Neural-network predictions for known or invented materials (not simulated directly).

| Crystal | Symmetry | Method | Reflectance at 550 nm [%] |
|---|---|---|---|
| Ce3Ni2Sn3 | Cmcm | ML-r2SCAN meta-GGA | 46.5 |
| orthorhombic Ca₆PbAu | Amm2 | ML-r2SCAN meta-GGA | 59.3 |
| monoclinic Nb₂PtSi₂ | C2/m | ML-r2SCAN meta-GGA | 51.4 |
| hexagonal TeAlMg | P-6m2 | ML-r2SCAN meta-GGA | 43.9 |
| rhombohedral YPd₂Pt | R-3m | ML-r2SCAN meta-GGA | 56.3 |
| trigonal La₃Se₄Ti₂Ge₂ | P-3m1 | ML-r2SCAN meta-GGA | 34.3 |
| Ir3CrGe2 | Pmc21 | ML-r2SCAN meta-GGA | 53.8 |
| tetragonal MgZnCd₅ | P4/mmm | ML-r2SCAN meta-GGA | 84.7 |
| tetragonal SrPtSn₅ | P4/mmm | ML-r2SCAN meta-GGA | 67.9 |
| tetragonal Y₆Ti₆Mn₃Ge₇ | P4mm | ML-r2SCAN meta-GGA | 47.3 |
| orthorhombic LuInSn | Pnma | ML-r2SCAN meta-GGA | 60.6 |
| tetragonal SrAlSi₃ | I4mm | ML-r2SCAN meta-GGA | 52.0 |
| Y2Fe3Pt | P63/mmc | ML-r2SCAN meta-GGA | 53.5 |
| monoclinic MgAg₂NiGe₂ | P2₁/m | ML-r2SCAN meta-GGA | 57.7 |
| monoclinic Y₂Co₂Zn₃ | C2/m | ML-r2SCAN meta-GGA | 55.6 |
| orthorhombic ScGaSi | Pnma | ML-r2SCAN meta-GGA | 54.6 |
| tetragonal BaLa₃Ag₄ | P4/mmm | ML-r2SCAN meta-GGA | 46.8 |
| Mn3Zn8In5Co12Pd2 | P3m1 | ML-r2SCAN meta-GGA | 52.9 |
| trigonal Y₃Ti₄In₂Ge₂ | P-3m1 | ML-r2SCAN meta-GGA | 48.3 |
| Sc2SnBiB2 | Fmmm | ML-r2SCAN meta-GGA | 52.1 |
| orthorhombic TiHfPt | Cmcm | ML-r2SCAN meta-GGA | 59.0 |
| hexagonal FeRhSn | P-62m | ML-r2SCAN meta-GGA | 53.5 |
| orthorhombic V₂AlPt | Pmc2₁ | ML-r2SCAN meta-GGA | 55.5 |
| Rh4CuGa5 | P4/mmm | ML-r2SCAN meta-GGA | 51.5 |